These calculated values have been blurred a little, so none is exact.

For the Ti_Mg–H_i center in MgO, the approximate HSE06 binding energy (positive if they attract) (between neutral defects) is 2.43 eV.
If approximate r2SCAN is used for Si0.5Ge0.5 on (001) Si with Ga substitution for either Ge or Si at the interface (0.84×10¹⁴ per cm²) (remark: the alloy is an ordered stand-in), the resulting segregation energy (from the interior of Si0.5Ge0.5) is 0.2 eV.
Q: What is the approximate HSE06 binding energy (positive if they attract) (Fermi level at mid-gap) for the Ga_Al–Ga_Al center in theta-Al2O3? A: about 0.1 eV.
Within approximate r2SCAN+rVV10, the work of separation for AlAs(110)/SrWO4(001) comes to 0.56 J/m².
What does approximate r2SCAN (VASP, relaxed) give for the segregation energy from the bulk of Sb-doped a-Ni0.50Si0.50/Si contact sample 4 (dopant on Si site 4, layer 1, coordination: 2 Ni + 2 Si)? -1.1 eV.
For reference, the approximate HSE06 binding energy (positive if they attract) (between neutral defects) for the C_O–La_Zr center in monoclinic ZrO2 (No. 14) is 3.3 eV.
Question: For the ZrN(100)/1L PtSe2 junction (remark: this method failed a lab check: a barrier's change between two contacts, against spectra), what is the electron barrier in approximate r2SCAN+rVV10 with HSE06 band edges? Answer: 0.61 eV.
Checked the approximate HSE06 binding energy (positive if they attract) (between neutral defects) for the O_N–Si_B center in BN (No. 216) and got 2.9 eV.
The transition level above valence band (+2/+1) obtained with approximate HSE06 for the S_Si–Te_Si center in Si is 0.7 eV.
